# Learned estimates of DFT results for materials that may not exist (not simulated directly)

compound & symmetry & method & interband ε2 (1.25 eV) \\
\hline
orthorhombic Sr5Nb3Si10Pd2Pt10 & Cmmm, no. 65 & ML-DFT-r2SCAN & 23 \\
orthorhombic Sc2AuGe3 & Imm2, no. 44 & ML-DFT-r2SCAN & 31 \\
tetragonal La2RhCu3As4 & P-4m2, no. 115 & ML-DFT-r2SCAN & 18 \\
orthorhombic CuPtSnSe2 & Cmc2_1, no. 36 & ML-DFT-r2SCAN & 14 \\
monoclinic V5Ge2Au5Se8O4 & C2/m, no. 12 & ML-r²SCAN+rVV10 & 10 \\
triclinic CaLaMgCoCu2 & P-1, no. 2 & ML-DFT-r2SCAN & 29 \\
rhombohedral LaY2Pd2Al7 & R-3m, no. 166 & ML-DFT-r2SCAN & 22 \\
hexagonal Sn5P3O & P6_3/mcm, no. 193 & ML-DFT-r2SCAN & 22 \\
tetragonal YIrAl6 & P4/mmm, no. 123 & ML-DFT-r2SCAN & 27 \\
tetragonal Rh3In & I4/mmm, no. 139 & ML-DFT-r2SCAN & 58 \\
monoclinic Nb2WSe6 & C2/m, no. 12 & ML-r²SCAN+rVV10 & 9 \\
monoclinic Y6GeV2Te3 & C2/m, no. 12 & ML-r²SCAN+rVV10 & 13 \\